## PtSi on GaN(000-1)
ML-r2SCAN with HSE06 band edges results
remark: this method failed a lab check
Φ_Bn: 0.7 eV